Surrogate-model predictions

We ran estimated r2SCAN+rVV10 on a film of Er(10-10) on NaScO2(10-11) (remark: this method failed a lab check: work of separation) and found that its ideal work of separation is 1.52 J m-2.
When the Sr(001)/MnP-structured IrSi(011) interface is calculated with estimated r2SCAN+rVV10 (remark: this method has passed no lab check, and failed one on pairs that react), the ideal work of separation is 2.24 J m-2.
We ran estimated r2SCAN+rVV10 on Cmcm LaRh(010) on Fm-3m Pb(111) and found that its ideal work of separation is 1.49 J m-2.
We ran estimated r2SCAN+rVV10 on Pm-3m NiAl(111) on P-3m1 Nd2O3(0001) (remark: this method failed a lab check: work of separation) and found that its ideal work of separation is 2.27 J m-2.
We ran estimated r2SCAN+rVV10 on a film of TiGa3(001) on Ti2GaN(0001) and found that its ideal work of separation is 4.46 J m-2.
We ran estimated r2SCAN+rVV10 on a film of Cr3C2(001) on Sr2Ru3O10(100) and found that its ideal work of separation is 3.44 J m-2.
We ran estimated r2SCAN+rVV10 on a film of TbTe(100) on Cr3C2(101) and found that its ideal work of separation is 2.19 J m-2.
When a film of Ta2Te3(20-1) on Cr3C(010) is calculated with estimated r2SCAN+rVV10, the ideal work of separation is 2.08 J m-2.